Calculated results with some random noise added

When substitutional B on the Si site in the first coordination shell of an empty Si lattice site in 4H-SiC (P63mc) is calculated with approximate HSE06 (remark: B_Si–v_Si(+1) can rearrange into a lower defect; B_Si–v_Si(0) can rearrange into a lower defect; B_Si–v_Si can rearrange into a lower defect; at or just beyond a band edge in HSE06), the transition level for +1/0 relative to the VBM is -0.13 eV.
When Be substituting for Al next to Ca substituting for Al in w-AlN is calculated with approximate HSE06 (remark: the host may rearrange around Be_Al–Ca_Al(+2); the host may rearrange around Be_Al–Ca_Al(+1)), the position of the +2/+1 level above the VBM is -0.27 eV.
We ran approximate HSE06 on substitutional Ta on the Hf site adjacent to the Sc_Hf substitutional defect in o-HfO2 (Pca21) (remark: some electrons of Sc_Hf–Ta_Hf(-5) may be the host's own; Sc_Hf–Ta_Hf(-5) may not be converged; some electrons of Sc_Hf–Ta_Hf(-6) may be the host's own; Sc_Hf–Ta_Hf(-6) may not be converged) and found that its transition level above valence band (-5/-6) is 5.65 eV.